All values below are estimates from a machine-learned model of what the named method would give, not calculations or measurements. Some random noise has been added.

The ML-HSE06 number for the overall binding energy of a vacant site bordered by one In and three Al in substitutional positions in Ge (remark: all defects neutral) is 3.0 eV.
If you need the film-substrate work of separation (including relaxation, with the impurity remaining on the surface where it is more stable) for Pt(001)/Re-ended ReB2(0001) (rhenium diboride structure) with Si at a dose of 2.3e14 cm^-2 between film and substrate (remark: not checked against measurements), ML-r2SCAN gives 4.7 J/m2.
Going by ML-r2SCAN+rVV10, the work of separation (relaxed, with the impurity staying on whichever surface gives the lower energy) for Ni(111) bonded to Hf-ended SrHfO3(010) (orthorhombic perovskite structure) with N at a dose of 8.0e14 cm^-2 in between (remark: this method failed a lab check: a work of adhesion's change between two substrates) should be 1.18 J/m2.
System: the Tl(0001)/rhombohedral MoB2-type MoB2(01-12) junction incorporating 13.9 atoms of Cl per square nanometre (remark: not checked against measurements); functional: ML-r2SCAN; relaxed separation work (lower of the values for leaving the impurity on the film or on the substrate): 1.95 J/m2.
Modelling an interface between ZrSi and Si(110) containing an interstitial Co atom (remark: an idealized interface) with ML-r2SCAN, one finds that the minimum segregation energy (interface minus semiconductor interior, at the most favourable site) is -2.71 eV.
Modelling an interface holding Cl at 13.2 atoms per nm² between CuZn(110) and wurtzite-type GaN(10-10) (remark: not checked against measurements) with ML-r2SCAN, one finds that the interfacial work of separation (both surfaces relaxed, impurity retained by the one that binds it more strongly) is about 1.1 J/m².
The ML-r2SCAN number for the best-site segregation energy (interface minus semiconductor interior) of an interstitial H atom located at the Si(111)/Mo3Ga boundary (remark: an idealized interface) is -1.00 eV.
For Al occupying one Si site at the Bi/Si(001) interface (remark: an idealized interface), the interface segregation energy (lowest-energy interface site minus semiconductor bulk site) at the ML-r2SCAN level of theory is about -1.00 eV.
For Na(110)/B-ended aluminium diboride-type ZrB2(0001) with 10.3 atoms/nm² of N between film and substrate (remark: this method has passed no lab check, and failed one on pairs that react), the relaxed work of separation (cost per unit area of detaching the film, with the impurity on the more favourable face) expected from ML-r2SCAN+rVV10 is 1.2 J/m2.
